A fitted model's guesses for known or invented materials

When the (20-21) surface of Ti4AlC2Sb in P-6m2 is calculated with ML-DFT (r2SCAN), the surface energy is 1.8 J/m2.

We ran ML-r2SCAN+rVV10 on Be(SCN)2 in P-4m2 and found that its shear modulus is 24 GPa.

We ran ML-r2SCAN+rVV10 with HSE06 band edges on Fm-3m Pt(110) on R-3m RbLaO2(10-14) (remark: this method failed a lab check) and found that its electron barrier is 2.2 eV.

When a-LuHfSiOxNy (Lu:Hf:Si = 46:45:9, O:N = 50:50) is calculated with ML-r2SCAN+rVV10 (remark: a learned potential made the glass), the density is 9.3 g/cm³.

We ran ML-r2SCAN with HSE06's shift on a-Te88Zr12 (remark: a learned potential made the glass; this method failed a lab check) and found that its predicted Tauc gap is 0.6 eV.

When Tc2S5BrF9 in Cm is calculated with ML-r2SCAN+rVV10, the electron effective mass is 12 m_e.

We ran ML-DFT (r2SCAN) on a (103) slab of Rh4Zn3Al in P4/mmm and found that its surface energy is 2.2 J/m2.

We ran ML-DFT (r2SCAN) on an amorphous SiO2–HfO2 dielectric stack incorporating a layer of Tb–Ba–O with cation fractions of 75% Tb and 25% Ba (remark: a learned potential made the glass; this method failed a lab check; the HfO2 is largely crystalline) and found that its threshold shift is -0.72 V.